Surrogate-model predictions

When the Ca_Al-Sn_Al pair in α-Al2O3 is calculated with ML-predicted HSE06, the fixed-charge binding energy for Ca_Al(+1) + Sn_Al(+1) → Ca_Al–Sn_Al(+2) is -0.04 eV.
We ran ML-estimated HSE06 on one Ca atom in place of a host Hf atom as a nearest neighbour of interstitial K in Hf0.5Zr0.5O2 in hafnia's polar orthorhombic form, with Hf and Zr in alternate (001) planes and found that its complex binding energy for total charge -1 is 0.61 eV.
We ran surrogate HSE06 on the first-neighbour pair formed by Fe on the Hf sublattice and one Ba atom in place of a host Si atom in zircon-type HfSiO4 and found that its complex binding energy, Ba_Si(0) + Fe_Hf(0) → Ba_Si–Fe_Hf(0) is 1.62 eV.
When the B_Y-S_O complex in bixbyite Y2O3 is calculated with ML-predicted HSE06, the neutral-state association energy is 1.56 eV.
When one Sc atom in place of a host C atom directly beside the C monovacancy in C (Fd-3m) is calculated with ML-estimated HSE06 (remark: shallow levels aren't counted), the -1/-2 ionization level above the VBM is 3.41 eV.
When O on the Ge sublattice and Sn at a site normally held by Ge on neighbouring sites in germanium is calculated with ML-HSE06, the binding energy for O_Ge(+1) + Sn_Ge(0) → O_Ge–Sn_Ge(+1) is 0.59 eV.
When a complex of scandium on the zirconium site and a lithium atom at an interstitial site in monoclinic ZrO2 is calculated with ML-estimated HSE06, the binding energy (positive if they attract) (Fermi level at the conduction band's bottom) is 0.23 eV.
We ran ML-HSE06 on antimony in place of one zinc atom paired with an indium vacancy in InGaZnO4 (P2/m) (an ordered alloy) and found that its binding energy associated with Sb_Zn(+1) + v_In(-3) → Sb_Zn–v_In(-2) is 1.27 eV.
When the C_i defect paired with Re on the Mo sublattice at nearest-neighbour distance in 2H-MoS2 (P63/mmc) is calculated with surrogate HSE06, the binding energy at E_F = the conduction band's bottom is 0.91 eV.
When a nearest-neighbor pair of silicon in place of one oxygen atom and lanthanum on the hafnium site in HfO2 (Pca21) is calculated with estimated HSE06 (remark: shallow levels aren't counted), the location of ε(+1/-1) above the valence band edge is 3.18 eV.
When Ga substituting for Zn beside a Ca_Zn substitution in wurtzite ZnO (P63mc) is calculated with ML-predicted HSE06, the energy released by the reaction Ca_Zn(0) + Ga_Zn(+1) → Ca_Zn–Ga_Zn(+1) is 0.05 eV.
We ran ML-predicted HSE06 on an interstitial N atom with Ca occupying one Ga site as its nearest neighbour in wurtzite GaN and found that its binding energy with pair and constituents neutral is 2.41 eV.
When migration of interstitial F in GaSb (F-43m) (zinc-blende, charge -1) is calculated with estimated r2SCAN, the rate-limiting migration barrier is 0.86 eV.
When Hf on interstitial sites, q = +1 in zinc-blende InP is calculated with ML-estimated r2SCAN, the migration barrier is 1.5 eV.
When Ta occupying one Ti site paired with P substituting for O at nearest-neighbour distance in rutile TiO2 is calculated with estimated HSE06, the complex binding energy with E_F at the host's own trapped hole's level is -0.15 eV.
We ran estimated hybrid DFT (HSE06) on O on N's site next to interstitial vanadium (V, which isn't a vacancy) in BN (F-43m) (remark: shallow levels aren't counted) and found that its transition level below conduction band (+3/+2) is 4.03 eV.
We ran ML-predicted HSE06 on the Li_Ge-C_i pair in rutile GeO2 (remark: shallow levels aren't counted) and found that its thermodynamic +2/+1 level above the valence band is 1.57 eV.
We ran surrogate HSE06 on Nb on Si's site next to Nb on Si's site in zircon, ZrSiO4 (remark: shallow levels aren't counted) and found that its transition level above valence band (+1/0) is 4.43 eV.
When a nearest-neighbor pair of Ta on the C site and substitutional Se on the Si sublattice in 4H-SiC is calculated with ML-estimated HSE06 (remark: shallow levels aren't counted), the thermodynamic charge transition level (0/-1) from the valence band is 2.89 eV.
When Cu on Si's site next to Sr on Si's site in orthorhombic Si2N2O is calculated with ML-HSE06, the binding energy (positive if they attract) (between neutral defects) is 1.69 eV.
We ran estimated HSE06 on a vacant As site adjacent to the Ti_Ga substitutional defect in zinc-blende GaAs (remark: shallow levels aren't counted) and found that its -1/-2 level below the conduction band minimum is 0.04 eV.
When In substituting for W paired with the Ti_W substitutional defect at nearest-neighbour distance in bulk 2H-WSe2 is calculated with ML-predicted HSE06 (remark: shallow levels aren't counted), the thermodynamic -2/-3 level above the valence band is 1.04 eV.
We ran ML-estimated HSE06 on substitutional I on the O sublattice next to a vacancy on the La site in A-La2O3 and found that its association energy for I_O(-1) + v_La(-3) → I_O–v_La(-4) is 1.27 eV.
We ran ML-HSE06 on substitutional Be on the Al sublattice paired with substitutional Ca on the La sublattice in rhombohedral LaAlO3 (remark: shallow levels aren't counted) and found that its thermodynamic charge transition level (+2/+1) from the valence band is 0.11 eV.
When Ge migration by the interstitial mechanism in ZnS (F-43m) (zinc-blende, charge -2) is calculated with ML-predicted r2SCAN, the migration barrier is 0.93 eV.
We ran estimated r2SCAN on F-site S with an adjacent F vacancy with charge 0 in YF3 (Pnma) (orthorhombic) and found that its energy barrier for diffusion (excluding formation) is 0.93 eV.
We ran ML-HSE06 on Te on Si's site next to interstitial Cu in diamond cubic Si (Fd-3m) (remark: shallow levels aren't counted) and found that its location of ε(+1/0) above the valence band edge is 1.01 eV.
We ran estimated r2SCAN on interstitial B diffusion in Y3Al5O12 (Ia-3d) (garnet, charge -1) and found that its migration barrier is 1.33 eV.
We ran ML-estimated HSE06 on the Na_Ga-S_O complex in β-Ga2O3 (remark: shallow levels aren't counted) and found that its +4/+2 thermodynamic level below the CBM is 2.29 eV.
We ran surrogate HSE06 on a single Sr atom replacing Si as a nearest neighbour of the Ga_Si substitutional defect in beta-Si3N4 and found that its binding energy (positive if they attract) (Ga_Si(-1) + Sr_Si(-2) → Ga_Si–Sr_Si(-3)) is -1.2 eV.
We ran ML-estimated HSE06 on As_i^+1 in AlN (wurtzite) and found that its migration barrier is 1.27 eV.
When Al at a Si site next to a Sc atom occupying a Si site in α-quartz SiO2 is calculated with estimated HSE06, the binding energy of the -1 complex is 0.63 eV.